Estimates for ideal, clean interfaces

ML-estimated r2SCAN+rVV10 predicts that Fd-3m NdPt2(111) on R-3m PdCoO2(01-12) has a work of separation W_sep of 3 J/m^2.

ML-estimated r2SCAN+rVV10 predicts that orthorhombic HfSi (001) deposited on orthorhombic InGaN2 (010) [wurtzite (10-10)] (remark: this method failed a lab check: work of separation) has a work of separation W_sep of 2.2 J/m^2.

ML-estimated r2SCAN+rVV10 predicts that orthorhombic Cu2SnTe3 (010) deposited on rhombohedral RbTmS2 (10-14) (remark: this method failed a lab check: work of separation) has a work of separation W_sep of 0.4 J/m^2.

ML-estimated r2SCAN+rVV10 gives tetragonal HfO2 (100) deposited on rhombohedral Sr3P2O8 (01-12) a work of separation W_sep of 1.9 J/m^2.

ML-estimated r2SCAN+rVV10 predicts that Fm-3m Ca(110) on Pnnm FeSe2(101) (remark: this method failed a lab check: work of separation) has a work of separation W_sep of 2.4 J/m^2.

ML-estimated r2SCAN+rVV10 predicts that P4/mcc NbTe4(100) on P63/mmc AuSn(10-11) has a work of separation W_sep of 0.8 J/m^2.

ML-estimated r2SCAN+rVV10 predicts that hexagonal Hf (0001) deposited on cubic BP (111)B (remark: this method failed a lab check: work of separation) has a work of separation W_sep of 3.9 J/m^2.

ML-estimated r2SCAN+rVV10 predicts that hexagonal Zn (0001) deposited on cubic ZrMo2 (110) has a work of separation W_sep of 3.3 J/m^2.

ML-estimated r2SCAN+rVV10 predicts that W(110) on BeAl2O4(101) (olivine structure) (remark: this method failed a lab check: a work of adhesion's change between two substrates) has a work of separation W_sep of 2.1 J/m^2.

ML-estimated r2SCAN+rVV10 gives orthorhombic Y3Ge5 (001) deposited on anti-ThCr2Si2-type Gd2BiO2 (001) a work of separation W_sep of 2 J/m^2.

ML-estimated r2SCAN+rVV10 gives orthorhombic SiS2 (010) deposited on rhombohedral Ca2PI (10-14) a work of separation W_sep of 0.2 J/m^2.

ML-estimated r2SCAN+rVV10 gives Bi(0001) on TaC(110) (rock salt structure) (remark: this method has passed no lab check, and failed one on pairs that react) a work of separation W_sep of 1.5 J/m^2.

ML-estimated r2SCAN+rVV10 gives I-42d AgInSe2(110) on P42/mnm MnO2(100) a work of separation W_sep of 0.8 J/m^2.

ML-estimated r2SCAN+rVV10 predicts that hexagonal TiSe (10-10) deposited on A15 Nb3Au (110) has a work of separation W_sep of 2.9 J/m^2.

ML-estimated r2SCAN+rVV10 gives tetragonal BaTiO3 (100) deposited on orthorhombic BaZnF4 (010) a work of separation W_sep of 1 J/m^2.

ML-estimated r2SCAN+rVV10 gives orthorhombic Pb2OClF (010) deposited on orthorhombic LaYO3 (100) a work of separation W_sep of 0.6 J/m^2.